Surrogate-model predictions

Formula  Method  Remark  Interface separation energy [J m⁻²]
Pm-3m YZn(110) deposited on I-42d CuInSe2(110)  estimated r²SCAN+rVV10  this method failed a lab check: work of separation  1.92